Rough figures, taken from calculations and perturbed at random.

If approximate HSE06 + SOC is used for In0.1875Al0.625Ga0.1875As/Al0.625Ga0.375As on GaAs(001), the resulting conduction band offset ΔE$_c$ (positive if lower in the first layer) is about 0.2 eV.
The approximate HSE06 + SOC result for the conduction band offset ΔE$_c$ (positive if lower in the first layer) of an Al$_{0.5625}$Ga$_{0.4375}$As/Hg$_{0.5}$Zn$_{0.5}$S heterostructure, pseudomorphic on Al$_{0.5625}$Ga$_{0.4375}$As(110) (remark: this method failed a lab check: barrier for electrons) is about -0.98 eV.
For the conduction band offset ΔE$_c$ (positive if lower in the first layer) of CdS0.5Se0.25Te0.25/Cd0.9375Mg0.0625Se on ZnTe(001), approximate HSE06 + SOC yields -0.17 eV.
The entry for a Mg$_{0.125}$Cd$_{0.0625}$Zn$_{0.8125}$O/Mg$_{0.0625}$Zn$_{0.9375}$O heterostructure, pseudomorphic on Mg$_{0.0625}$Zn$_{0.9375}$O(0001) records the approximate HSE06 + SOC conduction band offset ΔE$_c$ (positive if lower in the first layer) as 0.2 eV.
In approximate HSE06 + SOC, the conduction band offset ΔE$_c$ (positive if lower in the first layer) associated with In0.25Al0.75As0.3125P0.6875/Al0.5625Ga0.4375As on GaAs(001) is 0.45 eV.
With the approximate HSE06 + SOC functional, the conduction band offset ΔE$_c$ (positive if lower in the first layer) for an In$_{0.8125}$Ga$_{0.1875}$P/In$_{0.8125}$Ga$_{0.1875}$As$_{0.625}$P$_{0.375}$ heterostructure, pseudomorphic on InP(001) works out to about -0.65 eV.
Our approximate HSE06 + SOC estimate of the conduction band offset ΔE$_c$ (positive if lower in the first layer) for a CdTe/InSb heterostructure, pseudomorphic on InSb(110) (remark: this method failed a lab check: barrier for electrons) is about -0.39 eV.
For a GaAs$_{0.125}$P$_{0.5625}$Sb$_{0.3125}$/AlP heterostructure, pseudomorphic on GaAs(001), the conduction band offset ΔE$_c$ (positive if lower in the first layer) expected from approximate HSE06 + SOC is about -0.55 eV.
The approximate HSE06 + SOC conduction band offset ΔE$_c$ (positive if lower in the first layer) for a CdS$_{0.5625}$Se$_{0.4375}$/ZnSe$_{0.5625}$Te$_{0.4375}$ heterostructure, pseudomorphic on InP(001) is 0.9 eV.
